Surrogate-model predictions

[surrogate r2SCAN+rVV10] Pm-3m Pd3Sn(110) on Cmcm YGe3(010): work of separation = 3.78 J/m2
[surrogate r2SCAN+rVV10] Pmmn Cu3Al(100) on Fddd Ag2SO4(001) (remark: this method failed a lab check: work of separation): work of separation = 1.54 J/m2
[surrogate r2SCAN+rVV10] Fm-3m Ca(111) on Fm-3m Pt(100): work of separation = 4.08 J/m2
[surrogate r2SCAN+rVV10] NdZn(100) grown on NaN3(01-12) (remark: this method failed a lab check: work of separation): work of separation = 1.04 J/m2
[surrogate r2SCAN+rVV10] P63/mmc Ta2GaC(0001) on I-42d CuGaSe2(101) (remark: this method failed a lab check: work of separation): work of separation = 2.82 J/m2
[surrogate r2SCAN+rVV10] Ag(100) grown on Ni3Se2(10-11): work of separation = 1.37 J/m2
[surrogate r2SCAN+rVV10] VB(010) grown on BiTi8O7(010): work of separation = 3.83 J/m2
[surrogate r2SCAN+rVV10] Pd2Si(11-21) grown on Mo5Si3(110): work of separation = 3.65 J/m2
[surrogate r2SCAN+rVV10] Re(0001)/ZrSi(210) (remark: this method has passed no lab check, and failed one on pairs that react): work of separation = 3.63 J/m2
[surrogate r2SCAN+rVV10] Pd(100) grown on Ga2Te5(101) (remark: this method failed a lab check: work of separation): work of separation = 2.6 J/m2
[surrogate r2SCAN+rVV10] Pnma Co2Si(100) on P63mc InN(10-10) (remark: this method failed a lab check: work of separation): work of separation = 2.58 J/m2
[surrogate r2SCAN+rVV10] Sc2C(01-11) grown on tetragonal PbTiO3(100) (remark: this method failed a lab check: work of separation): work of separation = 2.38 J/m2
[surrogate r2SCAN+rVV10] RhSi(100) grown on ScVO4(110) (remark: this method failed a lab check: work of separation): work of separation = 0.79 J/m2
[surrogate r2SCAN+rVV10] TiRu(111) grown on ZnGa2O4(111) (remark: this method failed a lab check: work of separation): work of separation = 3.54 J/m2
[surrogate r2SCAN+rVV10] LiI(111) grown on LaSeF(0001): work of separation = 1.07 J/m2
[surrogate r2SCAN+rVV10] TmIn3(100) grown on MgPd(110): work of separation = 2.12 J/m2
[surrogate r2SCAN+rVV10] NdHg(111) grown on Na3Sb(0001) (remark: this method failed a lab check: work of separation): work of separation = 1.15 J/m2
[surrogate r2SCAN+rVV10] InGaSb2(100) [zincblende (110)] grown on MgSe2(110): work of separation = 0.92 J/m2
[surrogate r2SCAN+rVV10] Ti3B4(001) grown on Mo3Te4(11-20): work of separation = 2.04 J/m2
[surrogate r2SCAN+rVV10] YSi(111) grown on SmRh(100): work of separation = 3.44 J/m2
[surrogate r2SCAN+rVV10] Ag(100) grown on LaLuO3(100) (remark: this method failed a lab check: work of separation): work of separation = 1 J/m2
[surrogate r2SCAN+rVV10] Pm-3n W(100) on C2/m Sr2Ru3O10(10-1): work of separation = 4.83 J/m2
[surrogate r2SCAN+rVV10] MoSi2(001) grown on PdSb2(110): work of separation = 2.11 J/m2
[surrogate r2SCAN+rVV10] NiGe(011) grown on LaCd(110): work of separation = 2.74 J/m2